Ru5Hf4Ge(101) surface (#123) by ML-r2SCAN meta-GGA → surface energy 2.59 J/m2
SiGe(110) surface (#216) by ML-RPBE → surface energy 1.12 J/m2
S2O(AsO4) (#15), (131) slab by ML-r²SCAN+U+rVV10 → surface energy 0.18 J/m2
PB3 (Imma), (011) surface by ML-r2SCAN meta-GGA → surface energy 2.25 J/m2